Estimates for ideal, clean interfaces

Task: estimate the ML-predicted r2SCAN+rVV10 result for a film of tetragonal RbN₃ (001) on trigonal MgCl₂ (0001).
Answer: work of separation (WoS) 0.17 J/m^2

Task: estimate the ML-predicted r2SCAN+rVV10 result for a film of cubic RuAl (100) on hexagonal YCo₅ (0001).
Answer: work of separation (WoS) 4.49 J/m^2

Task: estimate the ML-predicted r2SCAN+rVV10 result for a film of cubic Cu₁₅Si₄ (110) on cubic BAs (110) (remark: this method failed a lab check: work of separation).
Answer: work of separation (WoS) 2.06 J/m^2

Q: What does ML-predicted r2SCAN+rVV10 give for R3m NiS(11-20) on I41/amd Mg2NF(101) (remark: this method failed a lab check: work of separation)?
A: The work of separation (WoS) is 1.17 J/m^2.

Q: What does ML-predicted r2SCAN+rVV10 give for La(111) on V-ended V2AlC(0001) (211 MAX structure) (remark: this method has passed no lab check, and failed one on pairs that react)?
A: The interfacial cleavage energy is 2.99 J/m^2.

Q: What does ML-predicted r2SCAN+rVV10 give for Pnma FeB(110) on I-42d AgGaSe2(101) (remark: this method failed a lab check: work of separation)?
A: The work of separation (WoS) is 1.39 J/m^2.

Q: What does ML-predicted r2SCAN+rVV10 give for a film of tetragonal CoSn₂ (101) on trigonal SrMg₂N₂ (0001) (remark: this method failed a lab check: work of separation)?
A: The work of separation (WoS) is 0.91 J/m^2.

Task: estimate the ML-predicted r2SCAN+rVV10 result for a film of cubic CsHgF₃ (100) on tetragonal CdZnTe₂ (001) [zincblende (100)].
Answer: work of separation (WoS) 1 J/m^2

Q: What does ML-predicted r2SCAN+rVV10 give for Y(0001) on GeO2(110) (rutile structure) (remark: this method failed a lab check: a work of adhesion's change between two substrates)?
A: The interfacial cleavage energy is 4.61 J/m^2.

Task: estimate the ML-predicted r2SCAN+rVV10 result for a film of tetragonal CrO₂ (110) on tetragonal Pt₂Si (101).
Answer: work of separation (WoS) 1.42 J/m^2

Q: What does ML-predicted r2SCAN+rVV10 give for a film of cubic SrHg (100) on cubic PaIr₃ (110)?
A: The work of separation (WoS) is 3.05 J/m^2.

Q: What does ML-predicted r2SCAN+rVV10 give for a film of hexagonal C (0001) on rhombohedral Ga₂O₃ (0001) (remark: this method failed a lab check: work of separation)?
A: The work of separation (WoS) is 0.43 J/m^2.

Task: estimate the ML-predicted r2SCAN+rVV10 result for I4/m CsAgO(110) on P63/mmc MoTe2(0001).
Answer: work of separation (WoS) 0.33 J/m^2

Task: estimate the ML-predicted r2SCAN+rVV10 result for a film of hexagonal Ti₂GaN (0001) on rhombohedral Sb (0001).
Answer: work of separation (WoS) 2.14 J/m^2

Q: What does ML-predicted r2SCAN+rVV10 give for a film of cubic PrCd (111) on orthorhombic GdGaO₃ (110) (remark: this method failed a lab check: work of separation)?
A: The work of separation (WoS) is 1.93 J/m^2.

Task: estimate the ML-predicted r2SCAN+rVV10 result for Pm-3m RuAl(110) on Pm-3m BaNbO3(111).
Answer: work of separation (WoS) 3.01 J/m^2

Q: What does ML-predicted r2SCAN+rVV10 give for a film of cubic Fe₃O₄ (100) on cubic Co₂MnSn (100)?
A: The work of separation (WoS) is 3.09 J/m^2.

Task: estimate the ML-predicted r2SCAN+rVV10 result for a film of cubic TiTc (110) on hexagonal Pm (0001).
Answer: work of separation (WoS) 3.21 J/m^2

Task: estimate the ML-predicted r2SCAN+rVV10 result for a film of tetragonal MgSiAs₂ (101) on cubic TiPtGe (100).
Answer: work of separation (WoS) 1.93 J/m^2

Task: estimate the ML-predicted r2SCAN+rVV10 result for a film of monoclinic Hf₂Te (001) on orthorhombic TaB (001).
Answer: work of separation (WoS) 2.28 J/m^2

Task: estimate the ML-predicted r2SCAN+rVV10 result for Im-3m Li(100) on Pnma TiSi(001).
Answer: work of separation (WoS) 1.79 J/m^2

Q: What does ML-predicted r2SCAN+rVV10 give for I4/mmm Pa(110) on P4/nmm CaHBr(001) (remark: this method failed a lab check: work of separation)?
A: The work of separation (WoS) is 0.38 J/m^2.

Q: What does ML-predicted r2SCAN+rVV10 give for a film of hexagonal Pd₂Si (0001) on hexagonal LiPd (101̄1)?
A: The work of separation (WoS) is 2.62 J/m^2.

Q: What does ML-predicted r2SCAN+rVV10 give for Pnma ZrGe(110) on I-42d CuGaSe2(110) (remark: this method failed a lab check: work of separation)?
A: The work of separation (WoS) is 1.35 J/m^2.